Machine-learning estimates, not calculations

With estimated r2SCAN+rVV10, we obtain for P-6m2 NbN(10-10) on P4mm BaTiO3(100) (remark: this method failed a lab check: work of separation) a separation work of 1.8 J m-2.